Neural-network predictions.

crystal; symmetry; functional; result
MgFePtAu; Cccm, no. 66; ML-r²SCAN; interband ε2 (1.25 eV) 31.0
Ra₇Pt(BiO₃)₆; R3̄, no. 148; ML-r²SCAN; ionic permittivity 28.0
Zr₄ZnCd₃Bi₈O₂₄; R3, no. 146; ML-r²SCAN; cohesive energy with spin-orbit coupling 4.62 eV/atom
PaHPoBr; R3m; ML-r2SCAN+rVV10; density 8.87 g/cm³